ML-GW (G0W0@HSE06) gives YGeSeF5 in Imma an estimated band gap of 4.89 eV. ML-HSE06 hybrid DFT gives ZnGeAsP in Cc an estimated band gap of 1.62 eV. ML-evGW0 gives AlScBa2Se5 in Cmc21 an estimated band gap of 3.19 eV. ML-HSE06 hybrid DFT predicts that NaBa2ReN4 in P21/m has an estimated band gap of 2.96 eV. ML-HSE06+D3 predicts that RbCd2AlTe4 in I-42m has an estimated band gap of 2.02 eV. ML-HSE06 hybrid DFT predicts that Pt4PdS5 in P42/mmc has an estimated band gap of 1.41 eV. ML-HSE06 hybrid DFT predicts that TiSb2P2RuO14 in R-3 has an estimated band gap of 2.12 eV. ML-HSE06 hybrid DFT gives BeB2Se4 in I-4 an estimated band gap of 2.83 eV.